Surrogate-model predictions

According to surrogate r²SCAN+rVV10, I4/mcm Mo5Ge3(110) on Pm-3m Rb3AuO(110) (remark: this method failed a lab check: work of separation) has a work of separation (WoS) of 0.89 J/m².